Surrogate-model predictions

Within estimated HSE06, B replacing an Al atom next to Cl substituting for N in 2H-AlN (remark: shallow levels aren't counted) is found to have a transition level above valence band (+2/+1) of 4.57 eV.
Within ML-HSE06, a complex of Mg in place of one Hf atom and a F_i interstitial in HfO2 (Pca21) (remark: shallow levels aren't counted) is found to have a -1/-3 ionization level above the VBM of 1.87 eV.
A Sr atom occupying a Zr site beside a B_Zr substitution in monoclinic ZrO2 was studied in ML-HSE06 (remark: shallow levels aren't counted), where its 0/-1 level, VBM-referenced equals 0.92 eV.